Surrogate-model predictions

- R-3m Sb2Te2Se(0001) on P42/nmc ZrO2(001): ML-estimated r²SCAN+rVV10 ideal work of separation (W_sep) 0.33 J/m^2
- wolframite-structured InTaO₄(1̄11) covered by Y(0001): ML-estimated r²SCAN+rVV10 (remark: this method failed a lab check: a work of adhesion's change between two substrates) separation work 3.63 J/m^2